Neural-network predictions for possibly hypothetical materials.

ML-r2SCAN run on rhombohedral Cr4Co7Ga3 in R-3m finished: shear modulus = 103 GPa